Calculated results with some random noise added

Formula; System; Method; Binding energy for neutral pair from neutral constituents (energy cost of separating the pair) [eV]
4H-SiC; S_C-S_C complex; approximate HSE06; 0.02